1. monoclinic ZrAu$_{4}$Sn$_{4}$ (C2/m): ML-r2SCAN reflectance (450 nm) 64.3 %